Output of a DFT surrogate for known or invented materials (not calculations):

## junction between GaN and Al0.8125In0.1875N on Al0.625Ga0.375N(0001)
ML-HSE06 + spin-orbit coupling results
remark: this method failed a lab check
conduction band discontinuity ΔE_c (positive if higher in the second layer): 0.26 eV

## In0.3125Al0.375Ga0.3125N/Al0.5Ga0.5N on GaN(10−10)
ML-HSE06 + spin-orbit coupling results
remark: this method failed a lab check
conduction band discontinuity ΔE_c (positive if higher in the second layer): 0.91 eV

## AlP/In0.625Ga0.375As on In0.25Ga0.75As(001)
ML-HSE06 + spin-orbit coupling results
remark: this method failed a lab check
conduction band discontinuity ΔE_c (positive if higher in the second layer): -0.22 eV

## junction between Al0.375In0.625As and Ga0.25Al0.75Sb on In0.25Al0.75As(001)
ML-HSE06 + spin-orbit coupling results
remark: this method failed a lab check
conduction band discontinuity ΔE_c (positive if higher in the second layer): 0.35 eV